Surrogate-model predictions

cubic Mo(110) on a cubic ScAs(100) substrate by surrogate r2SCAN+rVV10 → ideal work of separation (W_sep) 2.7 J m-2
hexagonal Zr(10-10) on an orthorhombic Ca2Ge(001) substrate by surrogate r2SCAN+rVV10 (remark: this method failed a lab check: work of separation) → ideal work of separation (W_sep) 1.75 J m-2
cubic Ta(100) on a tetragonal Zr3GeO8(101) substrate by surrogate r2SCAN+rVV10 (remark: this method failed a lab check: work of separation) → ideal work of separation (W_sep) 2.42 J m-2
tetragonal CoSn2(101) on a rhombohedral RbTmO2(10-14) substrate by surrogate r2SCAN+rVV10 (remark: this method failed a lab check: work of separation) → ideal work of separation (W_sep) 0.57 J m-2
Immm Na2PtO2(010) on Pm-3m RbHgF3(110) by surrogate r2SCAN+rVV10 → ideal work of separation (W_sep) 1.26 J m-2
Pm-3m RuAl(100) on I-42d SiO2(001) by surrogate r2SCAN+rVV10 (remark: this method failed a lab check: work of separation) → ideal work of separation (W_sep) 2.32 J m-2
I4/mcm CoSn2(100) on P6/mmm AlB2(0001) by surrogate r2SCAN+rVV10 → ideal work of separation (W_sep) 1.43 J m-2
P6/mmm NbAu2(11-20) on Cmce Bi2TeO6(010) by surrogate r2SCAN+rVV10 (remark: this method failed a lab check: work of separation) → ideal work of separation (W_sep) 2.36 J m-2
rhombohedral KSmS2(0001) on a hexagonal InN(0001)B substrate by surrogate r2SCAN+rVV10 → ideal work of separation (W_sep) 0.96 J m-2
hexagonal Er(0001) on an orthorhombic ZrSi2(001) substrate by surrogate r2SCAN+rVV10 → ideal work of separation (W_sep) 3.04 J m-2
tetragonal Ni3P(110) on a cubic KCl(100) substrate by surrogate r2SCAN+rVV10 (remark: this method failed a lab check: work of separation) → ideal work of separation (W_sep) 0.44 J m-2
cubic Cr3Si(111) on a hexagonal ZnO(10-10) substrate by surrogate r2SCAN+rVV10 (remark: this method failed a lab check: work of separation) → ideal work of separation (W_sep) 3.07 J m-2
orthorhombic Y4C5(010) on a hexagonal Ho(0001) substrate by surrogate r2SCAN+rVV10 → ideal work of separation (W_sep) 2.89 J m-2
hexagonal LaZn5(11-21) on a tetragonal GeO2(110) substrate by surrogate r2SCAN+rVV10 (remark: this method failed a lab check: work of separation) → ideal work of separation (W_sep) 1.64 J m-2
cubic ScB12(100) on a trigonal Ta2C(0001) substrate by surrogate r2SCAN+rVV10 → ideal work of separation (W_sep) 4.92 J m-2
hexagonal CuI(10-10) on a cubic SrZrO3(100) substrate by surrogate r2SCAN+rVV10 → ideal work of separation (W_sep) 0.62 J m-2